Machine-learning estimates, not calculations

According to ML-predicted HSE06, a complex of a B atom occupying an Al lattice site and a Be atom occupying an Al lattice site (B_{Al}–Be_{Al}) in corundum (alumina) has an E_bind (positive = bound) for B_{Al}[−2] + Be_{Al}[−1] ⇌ (B_{Al}–Be_{Al})[−3] of -0.49 eV. According to estimated HSE06, a complex of a Pd atom occupying a Si lattice site and a Sn atom occupying a Si lattice site (Pd_{Si}–Sn_{Si}) in 4H-silicon carbide in P63mc, No. 186 (remark: shallow levels aren't counted) has an E_CBM - E(0/−1) of 1.95 eV. At the estimated HSE06 level, a complex of a Sn atom occupying an Al lattice site and the H interstitial (Sn_{Al}–H_{i}) in w-aluminum nitride (remark: shallow levels aren't counted) shows an E(+2/0) - E_VBM of 2.44 eV. At the estimated HSE06 level, a complex of a C atom occupying an As lattice site and a Ta atom occupying a Ga lattice site (C_{As}–Ta_{Ga}) in zinc-blende gallium arsenide shows an E_bind (positive = bound) for C_{As}[−1] + Ta_{Ga}[0] ⇌ (C_{As}–Ta_{Ga})[−1] of 0.12 eV. According to surrogate r2SCAN, vacancy-mediated Se diffusion on the Si sublattice in orthorhombic nickel monosilicide has a migration barrier of 1.61 eV. At the estimated HSE06 level, a complex of a C atom occupying a Zr lattice site and a Ge atom occupying a Zr lattice site (C_{Zr}–Ge_{Zr}) in m-zirconia (remark: shallow levels aren't counted) shows an E(+3/+2) - E_VBM of 0.39 eV. At the ML-HSE06 level, interstitial Al diffusion in monoclinic hafnium oxide (q=+1) shows a migration barrier of 2.6 eV. According to ML-predicted HSE06, interstitial C next to interstitial Co in diamond cubic Si in Fd-3m (remark: shallow levels aren't counted) has an E_CBM - E(0/−1) of 0.27 eV. According to ML-HSE06, a complex of a Cu atom occupying a Cd lattice site and a Cu atom occupying a Cd lattice site (Cu_{Cd}–Cu_{Cd}) in zinc-blende cadmium telluride in F-43m, No. 216 (remark: shallow levels aren't counted) has an E(0/−1) - E_VBM of 0.34 eV. At the ML-HSE06 level, interstitial In diffusion in wurtzite beryllium oxide (q=+1) shows a migration barrier of 0.82 eV. According to ML-estimated HSE06, a complex of a Hf atom occupying a Ga lattice site and an Y atom occupying a Ga lattice site (Hf_{Ga}–Y_{Ga}) in wurtzite gallium nitride in P63mc, No. 186 has an E_bind (positive = bound) for n-type limit, EF = Ec of 0.07 eV. According to estimated HSE06, Si on P's site next to interstitial H in zinc-blende InP in F-43m has an E_bind (positive = bound) for neutral pair from neutral constituents of 2.19 eV.